{"formula": "NbSn2 on an AlN (000-1) substrate", "xc": "ML-r2SCAN", "interfacial energy per unit area (γ_int) [J/m2]": 2.07}
{"formula": "TiCr2 on a GaN (10-10) substrate", "xc": "ML-r2SCAN", "interfacial energy per unit area (γ_int) [J/m2]": 0.68}
{"formula": "Ta5Si3 on an AlGaN2 (10-10) substrate", "xc": "ML-r2SCAN", "interfacial energy per unit area (γ_int) [J/m2]": 2.07}
{"formula": "ReO3 on a ZnTe (110) substrate", "xc": "ML-r2SCAN", "interfacial energy per unit area (γ_int) [J/m2]": -0.48}
{"formula": "Mo3Si on a SiGe (001) substrate", "xc": "ML-r2SCAN", "interfacial energy per unit area (γ_int) [J/m2]": 1.48}
{"formula": "ZrRh3 on AlSb(001)", "xc": "ML-r2SCAN", "interfacial energy per unit area (γ_int) [J/m2]": 0.01}
{"formula": "MnSi on a CdZnTe2 (110) substrate", "xc": "ML-r2SCAN", "interfacial energy per unit area (γ_int) [J/m2]": 2.17}
{"formula": "SrVO3 on GaAs(001)", "xc": "ML-r2SCAN", "interfacial energy per unit area (γ_int) [J/m2]": -0.19}
{"formula": "IrSi on a Ge (001) substrate", "xc": "ML-r2SCAN", "interfacial energy per unit area (γ_int) [J/m2]": 1.21}
{"formula": "Lu on a F-terminated diamond (110) substrate", "xc": "ML-r2SCAN", "interfacial energy per unit area (γ_int) [J/m2]": -5.79}
{"formula": "TaIr3 on a GaAs (001) substrate", "xc": "ML-r2SCAN", "interfacial energy per unit area (γ_int) [J/m2]": 1.35}
{"formula": "YPt2 on a c-BN (110) substrate", "xc": "ML-r2SCAN", "interfacial energy per unit area (γ_int) [J/m2]": 3.35}